Surrogate-model predictions

{"formula": "Be1 O1", "sg": "#186", "case": "diffusion of interstitial Zr, wurtzite, q=+2", "xc": "ML-estimated HSE", "migration barrier [eV]": 1.69}
{"formula": "rutile TiO2", "sg": "P42/mnm", "case": "Ga on Ti's site next to S on O's site", "xc": "estimated HSE", "remark": "shallow levels aren't counted", "transition level (1+/1-) below E_c [eV]": 1.78}
{"formula": "Ga1 In1 O4 Zn1", "sg": "#10", "case": "pair made of Cd substituting for Zn and Be substituting for Ga, ordered alloy", "xc": "ML-estimated HSE", "remark": "shallow levels aren't counted", "acceptor level (0/1-) above E_v [eV]": 0.83}
{"formula": "β-Ga2O3", "sg": "C2/m", "case": "Lu on Ga's site next to interstitial Cu", "xc": "estimated HSE", "remark": "shallow levels aren't counted", "transition level (1+/1-) above E_v [eV]": 4.05}
{"formula": "A-La2O3", "case": "pair made of a H interstitial and Cd substituting for La", "xc": "ML-HSE", "association energy (isolated defects minus complex) for Cd_La^3- + H_i^1- ⇌ (Cd_La-H_i)^4- [eV]": -0.08}
{"formula": "monoclinic ZrO2", "sg": "#14", "case": "pair made of a Fe interstitial and P substituting for O", "xc": "surrogate HSE", "remark": "shallow levels aren't counted", "transition level (5+/3+) above E_v [eV]": 2.09}
{"formula": "zinc-blende AlAs", "sg": "F-43m", "case": "Mo on Al's site next to interstitial C", "xc": "surrogate HSE", "remark": "shallow levels aren't counted", "donor level (1+/0) above E_v [eV]": 0.73}
{"formula": "wurtzite ZnO", "sg": "P63mc", "case": "Mg on Zn's site next to N on O's site", "xc": "ML-predicted HSE", "remark": "shallow levels aren't counted", "acceptor level (0/1-) below E_c [eV]": 0.97}